A machine-learned model estimated all of the following values to approximate the stated functional; they are not calculations or measurements. Some random noise has been added.

ML-predicted hybrid DFT (HSE06) puts the binding energy (positive if they attract) (between neutral defects) for the iron-molybdenum pair (Fe_i–Mo_i) in zincblende gallium antimonide (F-43m, No. 216) at 2.0 eV.
What does ML-predicted hybrid DFT (HSE06) give for the binding energy (positive if they attract) (between neutral defects) of a germanium–cobalt defect pair (Ge<sub>La</sub>–Co<sub>i</sub>) in rhombohedral lanthanum aluminate (R-3c, No. 167)? about 2.9 eV.
ML-predicted hybrid DFT (HSE06) predicts the binding energy (positive if they attract) (between neutral defects) for As_{O}–Au_{i} in C-type scandium oxide to be 0.96 eV.
For a vacancy of Ga next to Sb on N's site in wurtzite GaN (P63mc), we find the ML-predicted hybrid DFT (HSE06) complex binding energy (neutral pair from neutral constituents, isolated defects minus complex) to be 6.6 eV.
In the ML-predicted hybrid DFT (HSE06) description of the complex formed by O on the C site and a Li interstitial in 3C-CSi (F4̄3m, no. 216), the complex binding energy for neutral defects (energy released on pairing) is about 1.00 eV.
Going by ML-predicted hybrid DFT (HSE06), the complex binding energy (energy cost of separating the pair) for neutral pair from neutral constituents for Ag on Al's site next to Ta on Al's site in zinc-blende AlAs (F-43m) should be 1.6 eV.
Within the ML-predicted hybrid DFT (HSE06) approximation, the binding energy E_b (isolated defects minus complex) for neutral pair from neutral constituents for interstitial Co next to interstitial Pd in zinc-blende ZnS (F-43m) takes the value 1.4 eV.
The pair binding energy (isolated defects minus complex) for neutral pair from neutral constituents obtained with ML-predicted hybrid DFT (HSE06) for As on N's site next to interstitial Na in wurtzite GaN (P63mc) is about 0.2 eV.
Applied to the Au interstitial paired with the Ni interstitial in zircon (ZrSiO4), ML-predicted hybrid DFT (HSE06) gives the binding energy Eb for neutral pair from neutral constituents (energy released on pairing) as about 3.0 eV.
The Eb (> 0 is attractive) for neutral defects obtained with ML-predicted hybrid DFT (HSE06) for a complex of Al-site Ag and La-site Hf in rhombohedral lanthanum aluminate is 4.1 eV.
ML-predicted hybrid DFT (HSE06) predicts the binding energy (positive if they attract) (between neutral defects) for a vacancy of S next to C on S's site in 2H-MoS2 (P63/mmc) to be about 0.71 eV.
For the binding energy (positive if they attract) (between neutral defects) of Ba on Sr's site next to interstitial Na in tetragonal SrTiO3 (I4/mcm), ML-predicted hybrid DFT (HSE06) yields 0.8 eV.
Based on ML-predicted hybrid DFT (HSE06), the binding energy (energy released on pairing) for neutral pair from neutral constituents for a fluorine interstitial neighboring nickel at a substitutional site (F(i)–Ni(C)) in carbon (Fd-3m) is estimated at 2.77 eV.
